1. AuGaTi2 (P4/mmm, tetragonal): ML-DFT-r2SCAN absorptive part of the interband relative permittivity at 0.75 eV 35